Surrogate-model predictions

We ran estimated HSE06 on Mo on Hf's site next to Nb on Hf's site in m-HfO2 and found that its binding energy (positive if they attract) (between neutral defects) is 0.05 eV.